Estimated by a model fitted to DFT

ML-r²SCAN+rVV10 gives a B2 YbIn(110)/half-Heusler DyNiSb(100) junction (remark: this method failed a lab check: work of separation) a work of separation of 1.93 J/m².

ML-r²SCAN+rVV10 gives a cubic Co$_3$O$_4$(110)/cubic Cu$_3$NbSe$_4$(110) junction a work of separation of 1.4 J/m².

ML-r²SCAN+rVV10 predicts that a TaN(10$\bar{1}$0) (P$\bar{6}$2m)/hexagonal TiB$_2$(0001) junction has a work of separation of 6.14 J/m².

ML-r²SCAN+rVV10 predicts that Fm-3m Ac(111) on Pm-3m TbMg(111) has a work of separation of 1.59 J/m².

ML-r²SCAN+rVV10 gives a cubic TaN(100)/cubic YN(100) junction (remark: this method failed a lab check: work of separation) a work of separation of 1.29 J/m².

ML-r²SCAN+rVV10 predicts that I4/mmm NbPd3(112) on R-3c IrF3(01-12) (remark: this method failed a lab check: work of separation) has a work of separation of 2.28 J/m².

ML-r²SCAN+rVV10 predicts that Fm-3m Th(110) on Pm-3m SrMg(100) has a work of separation of 1.57 J/m².

ML-r²SCAN+rVV10 predicts that a rhombohedral Ni$_3$S$_2$(21$\bar{3}$1)/monoclinic TiO(001) junction has a work of separation of 2.31 J/m².

ML-r²SCAN+rVV10 predicts that a face-centered cubic Th(111)/bct In(101) junction has a work of separation of 2.04 J/m².

ML-r²SCAN+rVV10 gives a tetragonal CuAl$_2$(110)/delafossite PtCoO$_2$(0001) junction a work of separation of 6.62 J/m².

ML-r²SCAN+rVV10 predicts that Pm-3m TiTc(110) on P63/mmc Mo2GaC(10-10) has a work of separation of 3.9 J/m².

ML-r²SCAN+rVV10 gives Zn(0001) on LaGaO3(120) (orthorhombic perovskite structure) (remark: this method failed a lab check: a work of adhesion's change between two substrates) a work of separation of 0.75 J/m².

ML-r²SCAN+rVV10 predicts that an orthorhombic CsS(011)/orthorhombic Ba$_2$ZnAs$_2$(010) junction has a work of separation of 0.37 J/m².

ML-r²SCAN+rVV10 gives a rhombohedral Sb$_2$TeSe$_2$(0001)/rhombohedral SbI$_3$(01$\bar{1}$2) junction a work of separation of 0.2 J/m².

ML-r²SCAN+rVV10 predicts that a cubic VFeSb(100)/orthorhombic LaAsTe(001) junction has a work of separation of 1.77 J/m².

ML-r²SCAN+rVV10 predicts that an ε-Ni$_3$N(0001)/cubic ScB$_{12}$(111) junction has a work of separation of 5.53 J/m².